R-3 Ba2BiSbO6(10-11) on R-3m Cs2O(10-14), fit 3 / ML-r2SCAN+rVV10 (remark: this method failed a lab check) / work per unit area to separate the interface into two free surfaces 0.91 J/m²
Sr3RhZn2 (space group Pnma), (100) surface / ML-DFT (r2SCAN) / work function Φ 2.66 eV
zirconium titanium carbide (ZrTi3C2) (space group P63/mmc, no. 194), (10-10) slab / ML-RPBE / adsorption energy of atomic hydrogen at the GGA-RPBE level -1.07 eV
intermetallic Mn4Rh3Cu (space group Pmmm, no. 47) / ML-DFT (r2SCAN) / ΔE_f -0.40 eV atom⁻¹
amorphous Si60Zr33Mo7 oxide / ML-r2SCAN with HSE06's shift (remark: a learned potential made the glass; this method failed a lab check) / estimated E_g (Tauc) 4.84 eV
amorphous Ag45Mg33W14Zn8 oxide / ML-r2SCAN with HSE06's shift (remark: a learned potential made the glass; this method failed a lab check) / estimated E_g (Tauc) 3.07 eV
calcium ruthenium arsenide (Ca2RuAs2) (space group P4/mbm, no. 127) / ML-DFT (r2SCAN) / shear modulus μ 43.3 GPa
GdAgPd2 (space group I4/mmm) / ML-DFT (r2SCAN) / shear modulus μ 38.4 GPa
La6GeLi2Te3 (space group C2/m, no. 12) / ML-r2SCAN+rVV10 / bare plasma frequency ω_pl 1.90 eV
zirconium carbide (Zr4C3) (space group C2/m, no. 12) / ML-DFT (PBEsol) / ΔE_f -0.83 eV atom⁻¹
strontium zirconium oxide (Sr6ZrO8) (space group Pnma, no. 62) / ML-DFT (r2SCAN) / ε_inf 3.51
Ccce AuSn4(010) on I-42m Cu2CdSiTe4(103) / ML-r2SCAN+rVV10 with HSE06 band edges (remark: this method failed a lab check) / n-type Schottky barrier height 0.70 eV